Formula  Space group  Method  Vibrational free energy at 50 K [meV atom⁻¹]
Ca3As2  Ia-3  ML-DFT-r2SCAN  27.8
tetragonal AsO12Sr2W2Y  I4_1/a  ML-DFT-r2SCAN  69.2